Machine-learning estimates for materials that may not exist:

Crystal & Theory & Remark & Electron injection barrier [eV] \\
\hline
Ca$_{5}$Au$_{2}$ contact on InP(110) & ML-r²SCAN with HSE06 band edges & this method failed a lab check & 0.12 \\